Estimates for ideal, clean interfaces

Within ML-predicted r2SCAN+rVV10, hexagonal YB2(10-10) deposited on orthorhombic SrSi6N8(010) (remark: this method failed a lab check: work of separation) is found to have a W_sep of 3.21 J/m^2.
cubic Co2MnSi(110) deposited on cubic LaSe(100) was studied in ML-predicted r2SCAN+rVV10, where its W_sep equals 2.01 J/m^2.
the interface between Ba(110) and Sc-terminated ScB2(11−21) (aluminium diboride structure) was studied in ML-predicted r2SCAN+rVV10 (remark: this method has passed no lab check, and failed one on pairs that react), where its W_sep equals 1.15 J/m^2.
rhombohedral CaPdF6(01-12) deposited on tetragonal BaWO4(101) was studied in ML-predicted r2SCAN+rVV10, where its W_sep equals 0.44 J/m^2.
cubic ZrRh3(111) deposited on hexagonal Ta4AlC3(0001) was studied in ML-predicted r2SCAN+rVV10, where its W_sep equals 5.21 J/m^2.
cubic Pt(100) deposited on tetragonal Sr4As2O(001) was studied in ML-predicted r2SCAN+rVV10 (remark: this method failed a lab check: work of separation), where its W_sep equals 2.18 J/m^2.
Within ML-predicted r2SCAN+rVV10, Fm-3m Cu(110) on P4132 Nb3Al2C(110) is found to have a W_sep of 3.51 J/m^2.
monoclinic ZrTe3(001) deposited on orthorhombic FeP2(101) was studied in ML-predicted r2SCAN+rVV10 (remark: this method failed a lab check: work of separation), where its W_sep equals 0.86 J/m^2.
Within ML-predicted r2SCAN+rVV10, tetragonal WB(001) deposited on cubic NaCl(100) (remark: this method failed a lab check: work of separation) is found to have a W_sep of 0.37 J/m^2.
Within ML-predicted r2SCAN+rVV10, cubic YH2(111) deposited on cubic Ba3SnO(111) is found to have a W_sep of 1.47 J/m^2.
hexagonal Hf(0001) deposited on rhombohedral PtCoO2(0001) was studied in ML-predicted r2SCAN+rVV10, where its W_sep equals 7.49 J/m^2.
orthorhombic AlInN2(010) [wurtzite (10-10)] deposited on rhombohedral IrF3(01-12) was studied in ML-predicted r2SCAN+rVV10, where its W_sep equals 1.7 J/m^2.